Approximate values from a learned model for possibly hypothetical materials (not first-principles results)

Sr$_3$La$_9$Sn$_3$As$_4$Se$_2$S$_{10}$ (R$\bar{3}$m)
functional: ML-r2SCAN+rVV10
reflectivity (450 nm): 28 %

Hg2YTaO6 (P21/c)
functional: ML-DFT (r2SCAN)
total integrated IR intensity: 12027 km/mol

Sr$_3$Ti$_3$Te$_8$ (P$\bar{1}$)
functional: ML-r2SCAN+U
universal elastic anisotropy (A$_U$): 0.8

SrPd6Ge6 (Immm)
functional: ML-DFT (r2SCAN)
reflectance at the dip: 52 %

Ba2Au3Sn4Bi (P-4m2)
functional: ML-DFT (r2SCAN)
Young's modulus (Y): 46 GPa

Ca$_2$VRhO$_6$ (I4/m), 300 K
functional: ML-r2SCAN+U
Λ$_{median}$ of heat-carrying phonons: 6 nm

V$_7$GaMo$_2$W$_{14}$O$_{48}$ (P2/m)
functional: ML-r2SCAN+U
V/N: 11 A^3/atom

Sr$_3$NiRhCuAl$_3$ (P$\bar{6}$)
functional: ML-DFT (r2SCAN)
ρ·λ: 18 ×10⁻¹⁶ Ω m²

HgZnSi$_2$As$_4$ (I$\bar{4}$)
functional: ML-r2SCAN+rVV10 shifted to the HSE06 gap
maximum theoretical PV efficiency for a 0.5-micrometer-thick absorber (direct absorption only): 30 %

BiAsO$_3$ (P2$_1$)
functional: ML-DFT (r2SCAN)
V/N: 16 A^3/atom

HfTe$_4$In$_3$ (I4/mmm)
functional: ML-DFT (r2SCAN)
hyperbolic bandwidth: 0.00 eV

Mg6Ni2Ge (Immm)
functional: ML-DFT (r2SCAN)
reflectance dip wavelength: 561 nm

TaVO$_5$ (C2/c)
functional: ML-r2SCAN+rVV10
magnetization M: 0.00 μB/atom

P$_8$H$_{22}$PbCl$_3$O$_3$ (P$\bar{1}$)
functional: ML-r2SCAN+rVV10
elastic stiffness constant C$_{11}$: 17 GPa

TlGdMo$_2$O$_8$ (P3m1), 300 K
functional: ML-DFT (r2SCAN)
lattice contribution to the thermal conductivity: 0.8 W/m·K

Ca$_2$Zn$_3$Ag$_{10}$Sn$_3$S$_{16}$ (I$\bar{4}$2m)
functional: ML-r2SCAN+rVV10 and r2SCAN
polaronic binding energy of a hole: 34 meV